Estimated by a model fitted to DFT

ML-predicted HSE06 predicts that a pair made of Ti at the W position and a C interstitial defect in 2H-Se2W has a binding energy of the complex (neutral pair from neutral constituents, positive if bound) of 3.1 eV.